# Output of a DFT surrogate for real and hypothetical materials (not first-principles results)

crystal, space group, method, interband ε2 at 5 eV
CaSrPdAg, F-43m, ML-r2SCAN, 3.22
K2YZn3F12, R-3m, ML-r2SCAN, 0.380
Mg5RhAg4, P4/mmm, ML-r2SCAN, 2.74
CoWMn4, F-43m, ML-r2SCAN, 11.1
Ag12Ge3Pd2Pt, F-43m, ML-r2SCAN, 5.01
V3Mn, Immm, ML-r2SCAN, 9.6
CaMnCoGe2, I-4m2, ML-r2SCAN, 8.31
La3YAl18Ga5Ni15Pt6, P1, ML-r2SCAN, 8.7
LaNi10Bi, Pmmm, ML-r2SCAN, 7.17
Zr8TaZnSb5, C2/m, ML-r2SCAN, 11.3
Y3Rh4Ni4, Immm, ML-r2SCAN, 6.94
LaRuBeZn, Pmma, ML-r2SCAN+rVV10, 6.68
Pd2Cu2Zn7, Imm2, ML-r2SCAN, 5.80
LaV6NiO16, Fd-3m, ML-r2SCAN+U, 6.21
Au4Ge2BiSb, I4/mmm, ML-r2SCAN, 3.19
TaCrNi14, P4/mmm, ML-r2SCAN, 6.72
Cu4Ag, I-42d, ML-r2SCAN, 5.30
ZrMn3, Pm-3m, ML-r2SCAN, 9.4
DyPtAs, Pnma, ML-r2SCAN, 9.0
PdPt7Bi2P2, I4/mmm, ML-r2SCAN, 6.25
Ca2Cu2Sn, Cmmm, ML-r2SCAN, 4.59
SrSc10Al12Ga2, P-6m2, ML-r2SCAN, 9.3
Hf6AlP2, P-4, ML-r2SCAN, 9.1
PrMgGe, P4/nmm, ML-r2SCAN, 8.6